Surrogate-model predictions

tetragonal TaNi2(110)/trigonal TiTe2(0001) by ML-predicted r2SCAN+rVV10 => W_sep 1.61 J/m²
TiSi2(001) [Fddd]/hexagonal Co(0001) by ML-predicted r2SCAN+rVV10 => W_sep 4.32 J/m²
hexagonal NbB2(10-11)/rhombohedral Sb(0001) by ML-predicted r2SCAN+rVV10 => W_sep 0.92 J/m²
cubic Cs(110)/rhombohedral Sr2NI(0001) by ML-predicted r2SCAN+rVV10 (remark: this method failed a lab check: work of separation) => W_sep 0.36 J/m²
CuAu(101)/MoSi2(110) interface by ML-predicted r2SCAN+rVV10 (remark: this method has passed no lab check, and failed one on pairs that react) => W_sep 2.89 J/m²
cubic AuZn(100)/rhombohedral PtCoO2(11-20) by ML-predicted r2SCAN+rVV10 => W_sep 2.63 J/m²
cubic TiRe(111)/rhombohedral Bi2Te2S(0001) by ML-predicted r2SCAN+rVV10 (remark: this method failed a lab check: work of separation) => W_sep 2.33 J/m²
cubic SrPd2(111)/cubic YH2(111) by ML-predicted r2SCAN+rVV10 => W_sep 1.48 J/m²